ZnSiP₂ in P4̄m2 | ML-r²SCAN+rVV10 | effective hole mass parallel to the ab plane: 0.41 m_0